Machine-learning estimates for materials that may not exist.

## a-Zr2Y2O7/GaN insulator-semiconductor interface
ML-r2SCAN with hybrid band edges results
remark: a learned potential made the glass; this method failed a lab check
electron barrier: 1.46 eV

## Ni(001) on TiSi-ended Ti5Si3(0001) (Mn5Si3 structure)
ML-r2SCAN+rVV10 results
remark: this method failed a lab check
work of separation: 4.57 J/m²

## SrLi35Ga7S29 [R3], temperature: 300
ML-r2SCAN results
mean lattice thermal conductivity with one isotope of each element at 300 K by the Boltzmann equation in r2SCAN: 1.86 W/(m K)

## V3Pd/AlP(001)
ML-r2SCAN results
interface energy: 0.58 J/m²

## CuInSe2 [I-42d], Na_i
an ML model of the study of a defect (r2SCAN, against HSE06's band edges) results
remark: further charges may be stable
defect's formation energy in mid-gap, under the growth that favours it: 1.06 eV

## C13H21NaO4 [P1]
ML-r2SCAN results
static permittivity: 3.62

## Pr2RuPtSi2 [R3m], (10-11) surface
ML-RPBE results
adsorption energy of N by RPBE: -0.72 eV

## Na2Rh12Ge7(3-2-11) [P-3]
ML-r2SCAN results
work function: 4.35 eV

## Cd(0001) coating on Sn-ended orthorhombic perovskite-structured CaSnO3(010)
ML-r2SCAN+rVV10 results
remark: this method failed a lab check
work of separation: 0.98 J/m²

## NaBaAgH4 [P3m1]
ML-r2SCAN results
mean electron mass: 0.69 electron masses

## Cd5TeSe4 [R3m]
ML-r2SCAN results
electronic permittivity: 6.93

## Ca3Sn2S7 [P63], Ca on S's site
ML-HSE06 results
remark: further charges may be stable
transition level above valence band (0/-1): 2.36 eV